Neural-network predictions for real and hypothetical materials (not simulated directly).

According to ML-r2SCAN, amorphous Si56Y44 oxynitride with 27% N (remark: a learned potential made the glass) has a formation energy E$_{f}$ of -2.78 eV per atom.
At the ML-r2SCAN level, amorphous Mg62Si24Al14 oxide (remark: a learned potential made the glass) shows a formation energy E$_{f}$ of -2.93 eV per atom.
At the ML-r2SCAN+D3 level, As–Sb–Te glass (46 at.% As, 16 at.% Sb and 38 at.% Te) (remark: a learned potential made the glass) shows a formation energy E$_{f}$ of 0.09 eV per atom.
According to ML-r2SCAN, SiLaAlO$_{x}$ glass (Si:La:Al = 76:20:4) (remark: a learned potential made the glass) has a formation energy E$_{f}$ of -3.09 eV per atom.
At the ML-r2SCAN level, Ga$_{0.61}$Ta$_{0.39}$O$_{x}$ glass (remark: a learned potential made the glass) shows a formation energy E$_{f}$ of -2.58 eV per atom.
According to ML-r2SCAN+D3, amorphous Ge8As13Se79 (remark: a learned potential made the glass) has a formation energy E$_{f}$ of -0.02 eV per atom.
At the ML-r2SCAN level, Si-La-Y-O-N glass (cation ratio Si:La:Y = 45:29:26, N/(N+O) = 0.28) (remark: a learned potential made the glass) shows a formation energy E$_{f}$ of -2.85 eV per atom.
According to ML-r2SCAN, Si-Al-Ta-O-N glass (cation ratio Si:Al:Ta = 53:38:9, N/(N+O) = 0.35) (remark: a learned potential made the glass) has a formation energy E$_{f}$ of -2.25 eV per atom.
According to ML-r2SCAN+D3, Ga–Ge–Se glass (22 at.% Ga, 4 at.% Ge and 74 at.% Se) (remark: a learned potential made the glass) has a formation energy E$_{f}$ of -0.28 eV per atom.
At the ML-r2SCAN level, Si$_{0.62}$Al$_{0.21}$Y$_{0.17}$O$_{x}$ glass (remark: a learned potential made the glass) shows a formation energy E$_{f}$ of -3.10 eV per atom.
According to ML-r2SCAN, amorphous Si76Sr24 oxide (remark: a learned potential made the glass) has a formation energy E$_{f}$ of -3.02 eV per atom.
According to ML-r2SCAN+D3, Ge–As–Te glass (25 at.% Ge, 24 at.% As and 51 at.% Te) (remark: a learned potential made the glass) has a formation energy E$_{f}$ of 0.08 eV per atom.